Q: What does ML-r²SCAN+rVV10 give for a-Bi–Al–O–N (31.6 at.% Bi, 11.1 at.% Al, 43.5 at.% O and 13.7 at.% N) (remark: a learned potential made the glass)?
A: The Young's modulus is 60 GPa.

Task: estimate the ML-r²SCAN+rVV10 result for amorphous Ge54As46 oxide (remark: a learned potential made the glass).
Answer: Young's modulus 45.3 GPa

Task: estimate the ML-r2SCAN result for amorphous MoCaBP alloy (atomic ratio Mo:Ca:B:P = 55:5:28:12) (remark: a learned potential made the glass; the modulus is about 15% above a fully relaxed glass's).
Answer: Young's modulus 196 GPa

Task: estimate the ML-r²SCAN+rVV10 result for amorphous Ge14Se86 (remark: a learned potential made the glass).
Answer: Young's modulus 12.2 GPa

Q: What does ML-r²SCAN+rVV10 give for a-GeAsSbTe (atomic ratio Ge:As:Sb:Te = 9:14:68:9) (remark: a learned potential made the glass)?
A: The Young's modulus is 32.3 GPa.

Task: estimate the ML-r²SCAN+rVV10 result for a-Si–Mg–O–N (34.6 at.% Si, 1.8 at.% Mg, 49 at.% O and 14.6 at.% N) (remark: a learned potential made the glass).
Answer: Young's modulus 104 GPa

Q: What does ML-r²SCAN+rVV10 give for a-Sn–Sr–O–N (34.9 at.% Sn, 6.7 at.% Sr, 22.2 at.% O and 36.2 at.% N) (remark: a learned potential made the glass)?
A: The Young's modulus is 89 GPa.

Task: estimate the ML-r²SCAN+rVV10 result for amorphous Si60Al22Zr14Sr4 oxynitride with 43% N (remark: a learned potential made the glass).
Answer: Young's modulus 144 GPa

Task: estimate the ML-r2SCAN result for a-CoTaB (atomic ratio Co:Ta:B = 53:5:42) (remark: a learned potential made the glass; the modulus is about 15% above a fully relaxed glass's).
Answer: Young's modulus 232 GPa

Task: estimate the ML-r²SCAN+rVV10 result for a-In$_{25.5}$Al$_{10.2}$Sn$_{3.5}$O$_{60.7}$ (remark: a learned potential made the glass).
Answer: Young's modulus 117 GPa

Q: What does ML-r²SCAN+rVV10 give for amorphous Ti60Hf27Fe13 oxide (remark: a learned potential made the glass)?
A: The Young's modulus is 126 GPa.

Q: What does ML-r²SCAN+rVV10 give for amorphous Te82Si18 oxide (remark: a learned potential made the glass)?
A: The Young's modulus is 47.9 GPa.

Task: estimate the ML-r²SCAN+rVV10 result for amorphous Ba0.66In0.21Si0.13Ox (remark: a learned potential made the glass).
Answer: Young's modulus 46.9 GPa

Q: What does ML-r²SCAN+rVV10 give for a-Si–Al–Zr–O–N (24.2 at.% Si, 11.7 at.% Al, 1.9 at.% Zr, 46.6 at.% O and 15.5 at.% N) (remark: a learned potential made the glass)?
A: The Young's modulus is 127 GPa.

Task: estimate the ML-r²SCAN+rVV10 result for a-Zr–Hf–Ba–O–N (22 at.% Zr, 15.5 at.% Hf, 3.3 at.% Ba, 21.3 at.% O and 37.9 at.% N) (remark: a learned potential made the glass).
Answer: Young's modulus 136 GPa

Task: estimate the ML-r²SCAN+rVV10 result for a-Ga–B–O–N (33.6 at.% Ga, 7.9 at.% B, 50.9 at.% O and 7.6 at.% N) (remark: a learned potential made the glass).
Answer: Young's modulus 108 GPa